Calculated results with some random noise added

N at an O site paired with a missing O atom in HfO2 (Pca21) was studied in approximate HSE06 (remark: a level of N_O–v_O may be missing), where its E(0/-1) − E_VBM equals 4.2 eV.